Rough figures, taken from calculations and perturbed at random

When Ta on Sn's site next to Zn on Sn's site in rutile SnO2 is calculated with approximate HSE06, the neutral complex dissociation energy is 2.69 eV.

We ran approximate HSE06 on a complex of Al substituting for Hf and the Zr_Hf substitutional defect at nearest-neighbour separation in polar orthorhombic HfO2 and found that its complex binding energy for total charge 0 is 0.1 eV.

When a complex of substitutional arsenic on the tellurium sublattice and arsenic at a tellurium site in cubic CdTe is calculated with approximate HSE06 (remark: a lower state of As_Te–As_Te(-1) may be missing), the ε(-1/-2) above the valence band maximum is 0.75 eV.

When Cu atom at an interstitial site, q = +1 in Si (diamond-cubic) is calculated with approximate HSE06, the migration enthalpy (in all three dimensions) is 0.2 eV.

When the first-neighbour pair formed by the S-on-O substitution and the O interstitial in α-quartz SiO2 is calculated with approximate HSE06 (remark: S_O–O_i(+2) has rearranged away from the named sites; the host may rearrange around S_O–O_i(+2)), the transition level for +2/+1 relative to the VBM is 0.91 eV.

We ran approximate HSE06 on a vacant S site in the first coordination shell of the Ti_Mo substitutional defect in bulk 2H-MoS2 and found that its ε(0/-1) referenced to the valence band edge is 0.12 eV.

When interstitial Si diffusion in LiTaO3 (R3c) (rhombohedral, charge +2) is calculated with approximate r2SCAN, the migration barrier (in all three dimensions) is 3.01 eV.

We ran approximate HSE06 on Zn occupying one Al site as a nearest neighbour of one Li atom in place of a host Al atom in wurtzite AlN and found that its stabilization energy of the pair in Li_Al(-1) + Zn_Al(-1) → Li_Al–Zn_Al(-2) is -0.11 eV.

We ran approximate HSE06 on H at an interstitial site directly beside Zr substituting for Sc in cubic Sc2O3 and found that its distance of the +2/0 level below the conduction band is 2.9 eV.

When the N_O-V_Al complex in theta-Al2O3 is calculated with approximate HSE06 (remark: N_O–v_Al can rearrange into a lower defect), the ε(0/-2) measured down from the conduction band edge is 3.33 eV.

When a vacancy left by a missing Si atom immediately neighbouring the P-on-C substitution in 4H-SiC is calculated with approximate HSE06 (remark: P_C–v_Si(-1) can rearrange into a lower defect; P_C–v_Si can rearrange into a lower defect), the -1/-2 level, VBM-referenced is 2.42 eV.

We ran approximate HSE06 on a complex of Be in place of one Ga atom and interstitial H in zinc-blende GaSb (remark: at or just beyond a band edge in HSE06) and found that its ε(0/-2) − E_V is 0.54 eV.